Surrogate-model predictions for possibly hypothetical materials (not simulated directly).

ML-HSE06+SOC run on Hg0.5625Zn0.4375Se/Hg0.6875Mg0.3125Te heterostructure on a (001) MgS0.3125Se0.6875 substrate (remark: this method failed a lab check) finished: ΔEv (Hg0.5625Zn0.4375Se relative to Hg0.6875Mg0.3125Te) = -0.82 eV
ML-r2SCAN with hybrid band edges run on Nb0.8Si0.2O1.6 deposited on 4H-SiC (remark: a learned potential made the glass; this method failed a lab check) finished: electron injection barrier = -0.19 eV